Estimates, from a fitted model

# ML-estimated lattice constant c [nm]
tetragonal LiGeYO₄ (I4̄) = 0.794
rhombohedral Ba₄Re₂NiO₁₂ (R3̄m) = 2.108
I41/acd CaMg2As2O8 = 1.385
tetragonal LaAl₃Cu (I4mm) = 1.044
tetragonal Nd₀.₅Pr₁.₅Au₅F₂₁ (P4₁2₁2) = 1.297
tetragonal Zr₀.₄In₀.₆As₁.₄Se₀.₅ (P4/nmm) = 1.092
P63/mmc AlTe = 1.143
P4/nmm CsZn0.06Cd0.94Sb = 0.989
hexagonal MnIn₉Ir₂ (P6/mmm) = 0.635
hexagonal Sr₃HoRu₂O₉ (P6₃/mmc) = 1.334
I4/mcm La9.8Ce0.2Ga5Br4 = 1.314
hexagonal Y₃Se₄O₁₂F (P6₃mc) = 0.808
hexagonal ScB₄Pd₃ (P6₃/m) = 0.4884
trigonal K₃Fe₃O₈ (P3̄m1) = 0.760
I4/mcm SrZr2 = 1.153
P63/mmc ScGa3C3 = 1.868